Al28Be3Ge5 [Cm], (001) surface | an ML model of the study of adsorption in HSE06 (starting from r2SCAN+rVV10's structures) | adsorption energy E_ads of O at the HSE06 level -1.3 eV
RuGa [P63/mmc], (10-11) surface | ML-DFT (r2SCAN) | electron work function 4.6 eV
K2CaCdAs2 [P-4m2] | ML-r2SCAN+rVV10 | estimated band gap Eg 1.0 eV
NiAl6TiO12 [R3c], titanium diffusing interstitially, ion charge: 2, path: the easiest | ML-HSE06 on a learned potential's paths | activation energy for migration 2.1 eV
Mg2Rh2Zn [P4/mbm] | ML-DFT (r2SCAN) | ΔHf -0.4 eV per atom
PmScO3 [Pnma], vacancy on the promethium sublattice | ML-DD-RSH-CAM (remark: further charges may be stable; 4f levels left out) | (0/-) charge transition level above the VBM 1.9 eV
K3YAs6Se12 [P-3] | ML-r2SCAN and r2SCAN+rVV10 | εs 11
K3Ba4TlBr12 [R3] | ML-hybrid DFT (HSE06) | optical dielectric constant 2.8
Ge–Ge0.53125Si0.46875 heterointerface, strained to Ge0.9Sn0.1 (001) | ML-HSE06 + SOC (remark: this method failed a lab check) | valence band offset of Ge with respect to Si0.46875Ge0.53125 0.2 eV
WSi31Ag16 [R-3m] | ML-DFT (r2SCAN) | shear modulus 39 GPa
GaAs–In0.1875Al0.8125As0.75Sb0.25 heterointerface, strained to In0.625Al0.375As (001) | ML-HSE06 + SOC (remark: this method failed a lab check) | conduction band offset of In0.1875Al0.8125As0.75Sb0.25 with respect to GaAs 0.7 eV
Ho2Zn(SO4)2(SeO3)2 [P-1], (001) surface, from the bulk band edges | ML-hybrid DFT (HSE06) (remark: 4f levels left out) | ionization potential (IP) 8.6 eV
MgMnScO4 [R3m] | ML-r2SCAN+U | estimated band gap Eg 1.3 eV
La4MnCd3NiB [C2/m], neutral vacancy on the lanthanum sublattice, La-rich conditions | ML-DFT (r2SCAN) | defect formation energy 2.3 eV
BaMgWAl2 [I4/mmm] | ML-DFT (r2SCAN) | estimated band gap Eg 0.0 eV
M-GdNbO4 | ML-DFT (PBEsol) | optical dielectric constant 5.1
amorphous As28Ge8Se58S6 | ML-r2SCAN+rVV10 (remark: a learned potential made the glass) | modulus of elasticity in tension 14 GPa
HfVRe2(110) surface [Fm-3m] | ML-DFT (r2SCAN) | electron work function 4.6 eV
Na3Ta7N5 [Cm] | ML-DFT (PBEsol) | B0 130 GPa
KTaO3–YLu0.25In0.75O3 heterointerface, strained to KTaO3 (001) | an ML model of a dielectric-dependent hybrid + SOC (remark: this method failed a lab check) | valence band offset of KTaO3 with respect to YIn0.75Lu0.25O3 -0.3 eV
KCr5S8(20-1) surface [C2/m] | an ML model of the study of adsorption in HSE06+D4 (starting from r2SCAN's structures) | HSE06-D4 adsorption energy of NH3 -1.1 eV
amorphous Ba45Se37Te18 | ML-r2SCAN with HSE06's shift (remark: a learned potential made the glass; this method failed a lab check) | estimated Tauc gap 2.3 eV
PtMgGa4Sn2 [R-3m] | ML-DFT (r2SCAN) | ΔHf -0.2 eV per atom
LiNiSn2 [Fm-3m] | ML-DFT (r2SCAN) (remark: without LO-TO splitting) | highest Γ-point phonon frequency 276 cm-1